Estimates, from a fitted model

It is well established that the ML-estimated band gap of orthorhombic Sr$_3$In$_2$As$_4$ (Pnnm, no. 58) is 0.63 eV.

It is well established that the ML-estimated band gap of Rb$_3$SbCu$_2$O$_6$ is 2.0 eV.

It is well established that the ML-estimated band gap of Sm2EuTe4 is 0.9 eV.

It is well established that the ML-estimated band gap of orthorhombic Cr$_2$SiSe$_4$ (Pnma, no. 62) is 1.3 eV.